# Estimates from a network trained on simulations for known or invented materials

When melt-quenched amorphous Si$_{0.39}$Al$_{0.34}$Sr$_{0.27}$O$_{1.56}$ is calculated with ML-r²SCAN (remark: a learned potential made the glass), the formation energy is -3.14 eV/atom.